Estimated by a model fitted to DFT

| formula | theory | remark | work of separation [J/m²] |
|---|---|---|---|
| Fm-3m Ag(111) on P42/mnm CoF2(101) | ML-estimated r²SCAN+rVV10 | this method failed a lab check: work of separation | 0.7 |
| cubic NiMnSb (100)/tetragonal LaCuOS (001) interface | ML-estimated r²SCAN+rVV10 | this method failed a lab check: work of separation | 2.5 |
| TaN (11-20) (P-62m)/cubic BaZrO3 (100) interface | ML-estimated r²SCAN+rVV10 | this method failed a lab check: work of separation | 1.6 |
| WC-type MoP (10-10)/cubic ScPtSb (110) interface | ML-estimated r²SCAN+rVV10 | this method failed a lab check: work of separation | 1.9 |
| Cmcm YGe(001) on Pnma BaCO3(001) | ML-estimated r²SCAN+rVV10 | this method failed a lab check: work of separation | 1.1 |
| orthorhombic NiGe (001)/tetragonal ZrS (001) interface | ML-estimated r²SCAN+rVV10 | - | 1 |
| interface between Sc (0001) and ZnO (11−20) (wurtzite structure) | ML-estimated r²SCAN+rVV10 | this method failed a lab check: a work of adhesion's change between two substrates | 3.8 |
| Pm-3m PrMg(100) on P6/mmm NbB2(0001) | ML-estimated r²SCAN+rVV10 | - | 3.8 |